compound, symmetry, functional, predicted band gap Eg [eV]
Zr2Co2InAs, "I-42d, #122", ML-HSE06, 1.15
SrSnN, "P4/nmm, #129", ML-HSE06, 0.00
InNO4, R3c, ML-HSE06, 4.63
C15H11BrO3S, "P-1, #2", ML-HSE06, 3.91
BaFeO2, "P21/m, #11", ML-DD-r2SCANH with spin-orbit coupling, 2.69
Li6Ta4N2O15, Ima2, ML-HSE06, 3.35
MgZn2As3Al4SnSbN12, "P1, #1", ML-G0W0 with spin-orbit coupling, 2.77
Al3Sn2H17, "C2/m, #12", ML-HSE06, 5.09
CdPtAsS2, "Cmc21, #36", ML-HSE06, 0.00
NaC6O3NH2F2, "P-1, #2", ML-HSE06, 3.06
BiRhCrO6, "P42nm, #102", ML-HSE06, 0.48
Be4H7Cl, Pmn21, ML-HSE06, 7.03